Estimates, from a fitted model

Columns: ML-estimated bandgap [eV]; ML-estimated melting point [kelvins]; ML-estimated Young's modulus [GPa]; ML-estimated average atomic volume [Å³/atom]; ML-estimated highest phonon frequency [cm⁻¹]
aluminum gallium oxide (Al₀.₄₅Ga₁.₅₅O₃): 5.28 1998 238 10.15 800
mercury beryllium sulfide (Hg₂BeS₅): 2.11 897 43.5 21.7 670
calcium gallium nitride (Ca₃Ga₂N₄): 2.90 1732 172 13.91 690
K₃WClO₄: 5.14 1115 31.7 20.9 910
Cu1.6Ag0.4ZnMnSe4: 1.12 1106 52 22.0 250
Li0.2Cs0.8F: 9.46 845 27.5 23.2 290
CuAl0.21Ga0.79Te2: 1.41 1112 64 27.0 300
KSmS2O8 (P21/c): 7.17 1099 64 13.35 1200
cobalt nickel oxide (Co₂.₃Ni₀.₇O₄): 1.31 1716 175 9.42 660
Pb0.9Pd0.1I2 (P-3m1): 1.90 673 18.3 40.7 140
Se₀.₀₅Si₀.₉₅O₂: 7.52 1391 93 13.26 1200
F₀.₂Kr₀.₈: 7.78 179 7.8 36.3 240
tetragonal yttrium zinc oxide (Y₂ZnO₄) (I4/mmm, #139): 4.64 2107 162 13.90 650
cadmium scandium telluride (CdScTe₂): 0.75 1352 54 28.4 230
AgSb₃PbS₆: 1.38 847 38.2 24.1 320
rubidium zinc tungsten chloride (Rb₂ZnW₃Cl₂₂): 2.47 519 17.6 27.4 450
GaHgSbS: 0.62 943 62 26.4 310
AlPTe₂O₈: 4.66 1129 86 13.11 1100
ZnSi₀.₅Sn₀.₅As₂: 1.29 1169 96 23.2 390
Cs₂PtCl₅.₇C₀.₃: 2.29 705 15.7 30.1 590
sodium niobium tantalum oxide (NaNb₀.₈₉Ta₀.₁₁O₃): 3.43 1489 138 12.08 870
CuAsS₂: 1.63 767 74 19.07 370
cesium calcium tin iodide (CsCa₀.₀₅Sn₀.₉₅I₃): 1.32 751 19.3 45.7 99
Ga0.26In0.74As0.5Sb0.5: 0.29 953 68 29.4 230